ML estimates (not calculations).

compound, space group, method, incompressibility [GPa]
Ba₃SeS₂, Immm, ML-r2SCAN+rVV10, 44.4
Na4SnGeBr2Cl6, Cm, ML-r2SCAN+rVV10, 19.8
Na4BaCr3O12, Ia-3, ML-r2SCAN, 42.7
Ir₂HfSc, P4/mmm, ML-PBEsol, 203